Q: What does ML-r²SCAN+U, averaged at 300 K give for In2NiTiO6 (P21/c, No. 14)?
A: The avg. m_h* is 4 m₀.